ML estimates.

Task: estimate the ML-r²SCAN+U result for a neutral O vacancy in Co5AsO8 (R-3m) (O-rich).
Answer: formation energy 3.2 eV

Q: What does ML-r2SCAN meta-GGA give for orthorhombic Sr2As2O7 (Imma)?
A: The electron effective mass is 0.3 electron masses.

Task: estimate the ML-r²SCAN+rVV10 result for triclinic (TeF6)(F2) (P-1).
Answer: predicted band gap 3.5 eV

Task: estimate the ML model of a dielectric-dependent hybrid + SOC result for the junction between β-Ga1.5Al0.5O3 and β-In0.5Al1.5O3, coherently strained to (010)-oriented β-Al0.75Ga1.25O3 (remark: this method failed a lab check).
Answer: hole barrier from the first layer into the second 0.3 eV

Q: What does ML-r²SCAN+rVV10 with HSE06 band edges give for Ba2ZrO4(001) on a ZnSe(100) substrate?
A: The valence offset (film less substrate) is -1.5 eV.

Task: estimate the ML-r²SCAN with HSE06 band edges result for the point defect In_Sc in monoclinic Sr2BiScO6 (P21/c) (at the chemical potential limit most favorable to the defect) (remark: further charges may be stable).
Answer: formation energy with Fermi level in mid gap 0.1 eV

Q: What does ML-HSE06 hybrid DFT give for hexagonal Cr3Pd3Pt2 (P63/mmc)?
A: The predicted band gap is 0.0 eV.

Task: estimate the ML-r²SCAN with HSE06 band edges result for the point defect Zn_Sc in orthorhombic SrCuScSe2S (Cmcm) (remark: further charges may be stable).
Answer: transition level above valence band (0/-1) 0.1 eV

Task: estimate the ML-r2SCAN meta-GGA result for orthorhombic AcHf4Cu6 (Cmcm).
Answer: plasma frequency 2.7 eV

Task: estimate the ML-r²SCAN+rVV10 result for the (130) surface of OsSbS (Fdd2) (from the bulk band edges).
Answer: ionization energy 5.1 eV

Task: estimate the ML-r²SCAN+rVV10 result for Ir(111) on top of Si-terminated La2SiO5(010) (X1 oxyorthosilicate structure) (remark: this method failed a lab check).
Answer: work of separation 1.0 J/m²

Q: What does ML-HSE06 hybrid DFT give for the point defect Sb_Sn in monoclinic Ba5SnTe6 (C2/m) (remark: further charges may be stable)?
A: The transition level above valence band (+1/0) is 1.6 eV.

Task: estimate the ML-r²SCAN+rVV10 with HSE06 band edges result for Zr(0001) on top of La2SiO5(−101) (X1 oxyorthosilicate structure).
Answer: electron barrier 1.7 eV

Task: estimate the ML-r²SCAN+rVV10 result for Pd(001) on top of ZrSi2(111) (C49 structure) (remark: this method failed a lab check).
Answer: work of separation 4.3 J/m²

Q: What does ML-r²SCAN with HSE06 band edges give for the point defect Cl_O in monoclinic K2CO3 (C2/c) (at the chemical potential limit most favorable to the defect) (remark: further charges may be stable)?
A: The formation energy with Fermi level in mid gap is 3.1 eV.

Task: estimate the ML-r²SCAN+rVV10 with HSE06 band edges result for PbI2(0001) [4H polytype] on a GaSb(110) substrate.
Answer: valence offset (film less substrate) -2.0 eV

Q: What does ML-r²SCAN+rVV10 give for amorphous Mo65N23Si12 oxide (remark: a learned potential made the glass)?
A: The formation energy is -2.2 eV/atom.

Q: What does ML-r2SCAN meta-GGA give for MnRu deposited on a-HfSiO4 (remark: a learned potential made the glass)?
A: The unrelaxed work of separation is 1.2 J/m².

Task: estimate the ML-r2SCAN meta-GGA result for the (110) surface of Ru7PdB16 (Imm2).
Answer: surface energy 1.8 J/m²

Task: estimate the ML-r2SCAN meta-GGA result for triclinic CuAl2SeO3 (P1).
Answer: shear modulus 42 GPa

Task: estimate the ML-r2SCAN meta-GGA result for Li3Mg2NpS6 (C2/m).
Answer: bulk modulus 50 GPa

Task: estimate the ML-r²SCAN with HSE06 band edges result for a Ni5Ga3 contact on AlN(10-10) (remark: this method failed a lab check).
Answer: electron barrier 2.9 eV

Task: estimate the ML-r2SCAN meta-GGA result for a Ni3Ge contact on CdZnTe2(001).
Answer: interface energy 1.2 J/m²

Q: What does ML-r2SCAN meta-GGA give for cubic CrMnCoGa (F-43m)?
A: The bulk modulus is 126 GPa.